Approximate values from a learned model for possibly hypothetical materials (not first-principles results):

crystal  method  remark  estimated Tauc gap [eV]
amorphous Bi/Nb-doped TiO2 (10 cation % Bi and 9 cation % Nb)  ML-r2SCAN with HSE06's shift  a learned potential made the glass; this method failed a lab check  3.9
amorphous Sn53Te47  ML-r2SCAN with HSE06's shift  a learned potential made the glass; this method failed a lab check  0.3